Estimated by a model fitted to DFT

Within ML-estimated r2SCAN+rVV10, Fm-3m GeTe(100) on I-42d CdSnAs2(110) is found to have a work of separation of 0.7 J/m². the LiBr(100) [Fm3̄m]/In₂S₃(001) [I4₁/amd] interface was studied in ML-estimated r2SCAN+rVV10, where its work of separation equals 0.5 J/m².